Neural-network predictions for possibly hypothetical materials (not calculations):

ML-r²SCAN shifted to the HSE06 gap run on Ca₂GdSbO₆ in Pc finished: refractive index at 589 nm for light polarized along c = 1.91
ML-r²SCAN shifted to the HSE06 gap run on GdScIn2B4O12 in P1 finished: refractive index at 589 nm for light polarized along c = 1.78